Estimated by a model fitted to DFT

Task: estimate the surrogate r2SCAN+rVV10 result for PtTe(0001) [R-3m] deposited on NbO(110) [Pm-3m].
Answer: work of separation 1 J/m2

Task: estimate the surrogate r2SCAN+rVV10 result for Hf2S(0001) [P6_3/mmc] deposited on CrB(010) [Cmcm].
Answer: work of separation 5.4 J/m2

Q: What does surrogate r2SCAN+rVV10 give for Fm-3m Ir(100) on P63/mmc La(0001)?
A: The work of separation is 4.7 J/m2.

Q: What does surrogate r2SCAN+rVV10 give for Pd(111) on BaO(110) (rock salt structure) (remark: this method failed a lab check: a work of adhesion's change between two substrates)?
A: The work of separation is 1.4 J/m2.

Q: What does surrogate r2SCAN+rVV10 give for ZrO2(100) [P4_2/nmc] deposited on Ge2Sb2Te5(0001) [P-3m1]?
A: The work of separation is 0.5 J/m2.

Task: estimate the surrogate r2SCAN+rVV10 result for V(110) [Im-3m] deposited on LaCuOSe(100) [P4/nmm] (remark: this method failed a lab check: work of separation).
Answer: work of separation 2.6 J/m2

Q: What does surrogate r2SCAN+rVV10 give for TlBr(110) [Pm-3m] deposited on AlGaAs2(100) [P-4m2] [zincblende (110)]?
A: The work of separation is 0.8 J/m2.

Q: What does surrogate r2SCAN+rVV10 give for GeTe(100) [Fm-3m] deposited on InI(010) [Cmcm]?
A: The work of separation is 0.3 J/m2.

Q: What does surrogate r2SCAN+rVV10 give for TiSe(10-10) [P6_3/mmc] deposited on BaCl2(100) [Pnma] (remark: this method failed a lab check: work of separation)?
A: The work of separation is 0.6 J/m2.

Task: estimate the surrogate r2SCAN+rVV10 result for NbO(100) [Pm-3m] deposited on LaBi(100) [Fm-3m].
Answer: work of separation 1.6 J/m2

Task: estimate the surrogate r2SCAN+rVV10 result for Ca(110) [Fm-3m] deposited on MoSi2(110) [I4/mmm].
Answer: work of separation 1.8 J/m2

Task: estimate the surrogate r2SCAN+rVV10 result for Pm-3m FeNi3(100) on Pnma CaH2(001) (remark: this method failed a lab check: work of separation).
Answer: work of separation 1.8 J/m2